Surrogate-model predictions

{"compound": "cubic Cu(111) on SiO2(101) [I-42d]", "method": "estimated r2SCAN+rVV10", "remark": "this method failed a lab check: work of separation", "work of separation [J m⁻²]": 1.73}
{"compound": "Im-3m W(111) on Pnma Ni2Si(100)", "method": "estimated r2SCAN+rVV10", "work of separation [J m⁻²]": 5.44}